Estimated by a model fitted to DFT

Task: estimate the ML-DFT-HSE06 result for the calcium–niobium complex (CaHf–NbHf) in polar orthorhombic HfO2 [Pca21].
Answer: binding energy (positive if they attract) (Fermi level at the host's own trapped hole's level) 0.34 eV